Machine-learning estimates for real and hypothetical materials

Task: estimate the ML-r2SCAN result for the crystalline HfAlN2/HfO2 interface, interfacial oxygen 7 nm⁻² (remark: a learned potential made the glass).
Answer: work of adhesion Wad for rigid separation 5.36 J m⁻²

Q: What does ML-r2SCAN with hybrid band edges give for Al0.6Mg0.4O0.95N0.24 on top of SiGe3 (remark: a learned potential made the glass; this method failed a lab check)?
A: The conduction band offset (CBO, the insulator relative to the semiconductor) is 1.92 eV.